Machine-learning estimates for real and hypothetical materials (not simulated directly).

CdGa on top of amorphous ZrO₂, with 2 interfacial O atoms per nm²; ML-r2SCAN (remark: a learned potential made the glass; this method failed a lab check); EWF: 4.24 eV
cubic AgGeF₃ (Pa-3); ML-r2SCAN; effective hole mass: 4.2 mₑ